Machine-learning estimates, not calculations

At the surrogate HSE06 level, C substituting for Sc beside an Al_Sc substitution in bixbyite Sc2O3 shows a pair binding energy (Al_Sc(0) + C_Sc(-5) → Al_Sc–C_Sc(-5)) of 0.58 eV.
At the ML-estimated HSE06 level, a nearest-neighbor pair of Ta at a Zr site and substitutional Fe on the Hf sublattice in HfZrO4 in Pc (an ordered alloy) shows a binding energy associated with Fe_Hf(+1) + Ta_Zr(+1) + h⁺ → Fe_Hf–Ta_Zr(+3) of -0.08 eV.
According to ML-predicted HSE06, substitutional Mg on the Ge site and an extra H atom between lattice sites on neighbouring sites in hexagonal GeO2 has a Fermi-level-dependent binding energy at mid-gap of 2.35 eV.
At the surrogate HSE06 level, the Ti_Al-W_Al complex in wurtzite AlN shows an energy released by the reaction Ti_Al(0) + W_Al(0) → Ti_Al–W_Al(0) of 0.62 eV.
At the ML-predicted HSE06 level, an extra, interstitial Na atom beside Mg at a Si site in 4H-SiC in P63mc shows a pair binding energy at total charge +1 of 0.52 eV.
According to ML-predicted HSE06, a Cr atom at an interstitial site beside a Co atom at an interstitial site in silicon has a binding energy of the complex formed via Co_i(0) + Cr_i(+1) → Co_i–Cr_i(+1) of 0.58 eV.
According to estimated HSE06, interstitial H directly beside As at a site normally held by O in anatase TiO2 has a binding energy with the Fermi level at the conduction band's bottom of 0.35 eV.
At the ML-HSE06 level, the F_i-O_i complex in bixbyite In2O3 in Ia-3 shows a binding energy in the neutral charge state of 0.77 eV.